Surrogate-model predictions

formula	theory	remark	work of separation [J/m²]
Pm-3m Pd3Sn(111) on P63/mmc Zr3Al3C5(0001)	ML-predicted r2SCAN+rVV10	-	3.07
Ba5Ta4O15 (0001) with a Ni3Se2 (10-11) overlayer	ML-predicted r2SCAN+rVV10	this method failed a lab check: work of separation	0.37
Rb2Se (111) with a trigonal GeO2 (10-10) overlayer	ML-predicted r2SCAN+rVV10	-	0.9
P21/m HfTe3(001) on Pm-3m FeNi3(110)	ML-predicted r2SCAN+rVV10	-	1.79
P4/nmm ZrS(001) on P6/mmm HfB2(11-20)	ML-predicted r2SCAN+rVV10	-	2.37
cubic TaN (100) with a NbIr3 (110) overlayer	ML-predicted r2SCAN+rVV10	-	4.07
Th (100) with a Ti2AlN (0001) overlayer	ML-predicted r2SCAN+rVV10	-	3.07
Pnma Sb2Se3(100) on P-3m1 Pr2O2S(01-11)	ML-predicted r2SCAN+rVV10	-	0.35
MgMoN2 (0001) with a MoSe2 (0001) overlayer	ML-predicted r2SCAN+rVV10	-	1.09
Ir (111)/W-terminated WC (0001) stack	ML-predicted r2SCAN+rVV10	this method has passed no lab check, and failed one on pairs that react	6.11
Mg (0001) with an Os (0001) overlayer	ML-predicted r2SCAN+rVV10	-	3.13
LaOF (101) with a NbAs (101) overlayer	ML-predicted r2SCAN+rVV10	this method failed a lab check: work of separation	0.98
SrZnF4 (101) with a MoP (10-10) overlayer	ML-predicted r2SCAN+rVV10	this method failed a lab check: work of separation	0.77
NdGa2 (10-11) with a PtGe (101) overlayer	ML-predicted r2SCAN+rVV10	-	2.47
Ir (111) with a TaGe2 (0001) overlayer	ML-predicted r2SCAN+rVV10	-	4.46
Nb4N5 (100) with a Ti5Se4 (110) overlayer	ML-predicted r2SCAN+rVV10	-	1.69
Ce (001)/HfSiO4 (101) stack	ML-predicted r2SCAN+rVV10	this method failed a lab check: a work of adhesion's change between two substrates	1.92
NdMg2 (100) with a FePt (100) overlayer	ML-predicted r2SCAN+rVV10	-	3.61
NbTe4 (100) with a CoPt (100) overlayer	ML-predicted r2SCAN+rVV10	-	1.85
Zn (0001) with a Ga (111) overlayer	ML-predicted r2SCAN+rVV10	-	1.2
Cmcm TiSi2(001) on P63/mmc Ti(10-11)	ML-predicted r2SCAN+rVV10	-	4.44
Co(0001) on Si2N2O(010) (sinoite structure)	ML-predicted r2SCAN+rVV10	this method failed its lab check	2.46
ZnV2O6 (001) with a BaMgF4 (010) overlayer	ML-predicted r2SCAN+rVV10	-	0.57
La (001)/corundum-structured Ga2O3 (11−20) stack	ML-predicted r2SCAN+rVV10	this method failed a lab check: a work of adhesion's change between two substrates	3.05
La2BiO2 (103) with an Y5Si3 (10-10) overlayer	ML-predicted r2SCAN+rVV10	-	1.73
BaBr2 (100) with a ThN (100) overlayer	ML-predicted r2SCAN+rVV10	this method failed a lab check: work of separation	0.65
BaGeO3 (001) with a MnAl (001) overlayer	ML-predicted r2SCAN+rVV10	this method failed a lab check: work of separation	0.9
Bi2O2Se (103) with a TiS3 (10-1) overlayer	ML-predicted r2SCAN+rVV10	-	0.53
KZnF3 (110) with a Ru5Si3 (110) overlayer	ML-predicted r2SCAN+rVV10	this method failed a lab check: work of separation	0.86
P-6m2 MoP(10-10) on Pna21 MgSiN2(010)	ML-predicted r2SCAN+rVV10	this method failed a lab check: work of separation	1.14
C2/m Ga2O3(100) on Pa-3 PtAs2(100)	ML-predicted r2SCAN+rVV10	-	0.46
GaS (0001) with a MgPd (100) overlayer	ML-predicted r2SCAN+rVV10	this method failed a lab check: work of separation	1.02